Machine-learning estimates, not calculations

1. HfO2 [Pca21, #29], Si_{i} migration, polar orthorhombic, +2 charge state: ML-estimated r²SCAN migration barrier 1.71 eV
2. AlAs [F-43m, #216], Sb_{i} migration, zinc-blende, -1 charge state: ML-r²SCAN migration barrier 1.04 eV
3. ZnO [P63mc, #186], B_{i} migration, wurtzite, +1 charge state: estimated r²SCAN migration barrier 1.15 eV
4. LiTaO3 [R3c, #161], Ge_{i} migration, rhombohedral, -2 charge state: surrogate r²SCAN migration barrier 0.87 eV
5. GeO2 [P3121, #152], W_{i} migration, α-quartz, neutral: estimated r²SCAN migration barrier 1.46 eV
6. ZrSiO4 [I41/amd], I migration by the vacancy mechanism, zircon-type, on O's site, paired with a vacancy of O, charge +3: estimated HSE06 migration barrier 3.04 eV
7. SnO [P4/nmm, #129], diffusion of the C_{O}-V_{O} complex, tetragonal, +2 charge state: ML-estimated HSE06 migration barrier 1.42 eV
8. ZnS [F-43m, #216], diffusion of the F_{S}-V_{S} complex, zinc-blende, +3 charge state: ML-r²SCAN migration barrier 1.63 eV
9. ZrO2 [P42/nmc, #137], diffusion of the N_{O}-V_{O} complex, tetragonal, +1 charge state: estimated r²SCAN migration barrier 1.16 eV
10. NiSi [Pnma, #62], diffusion of the La_{Si}-V_{Si} complex, orthorhombic: ML-estimated r²SCAN migration barrier 2.18 eV
11. ZnSe [F-43m, #216], diffusion of the Mn_{Zn}-V_{Zn} complex, zinc-blende, -1 charge state: ML-estimated r²SCAN migration barrier 1.43 eV
12. GaAs [F-43m, #216], diffusion of the Ta_{Ga}-V_{Ga} complex, zinc-blende, -1 charge state: estimated HSE06 migration barrier 2.16 eV
13. In2O3 [Ia-3, #206], H_{i} migration, bixbyite, +1 charge state: surrogate r²SCAN migration barrier 0.98 eV
14. InGaAs2 [P-4m2], Ru migration by the interstitial mechanism, ordered zinc-blende, charge +4: ML-r²SCAN migration barrier 1.38 eV
15. zinc telluride, vacancy-mediated B diffusion on the Zn sublattice, singly negative: ML-estimated HSE06 migration barrier 1.93 eV
16. SiC [P63mc, #186], diffusion of the Ru_{Si}-V_{Si} complex, 4H, -2 charge state: estimated r²SCAN migration barrier 3.58 eV
17. SnO2 [P42/mnm], Pt migration by the interstitial mechanism, rutile, charge +1: ML-predicted r²SCAN migration barrier 0.62 eV
18. CoSi2 [Fm-3m, #225], diffusion of the Re_{Si}-V_{Si} complex, fluorite-type: estimated r²SCAN migration barrier 2.33 eV
19. Si2N2O [Cmc21, #36], In_{i} migration, orthorhombic, +3 charge state: surrogate HSE06 migration barrier 0.96 eV
20. C [Fd-3m], Fe migration by the interstitial mechanism, diamond-cubic, charge 0: surrogate HSE06 migration barrier 1.23 eV
21. MoS2 [P63/mmc], Te migration by the interstitial mechanism, bulk 2H, charge +2: ML-predicted HSE06 migration barrier 1.14 eV
22. CaF2 [Fm-3m, #225], Be_{i} migration, fluorite-type, neutral: surrogate HSE06 migration barrier 0.83 eV
23. TiO2 [I41/amd, #141], diffusion of the Y_{Ti}-V_{Ti} complex, anatase, -5 charge state: ML-r²SCAN migration barrier 2.28 eV
24. CdTe [F-43m], Zr migration by the interstitial mechanism, zinc-blende, charge 0: ML-estimated r²SCAN migration barrier 1.01 eV
25. SiO2 [P3221], Fe migration by the interstitial mechanism, α-quartz, charge 0: surrogate r²SCAN migration barrier 0.34 eV